{"formula": "V3NiO6", "sg": "R-3", "xc": "ML-r2SCAN", "energetic preference for ferromagnetism over the lowest-lying alternative ordering [meV per magnetic atom]": -10}
{"formula": "SrCoSe4", "sg": "P21/c", "xc": "ML-r2SCAN", "energetic preference for ferromagnetism over the lowest-lying alternative ordering [meV per magnetic atom]": -9}